Properties predicted by machine learning for real and hypothetical materials (not simulated directly).

With ML-r2SCAN meta-GGA, we obtain for tetragonal Fe₃CoMo₃Ir (No. 139) a predicted band gap of 0.00 eV.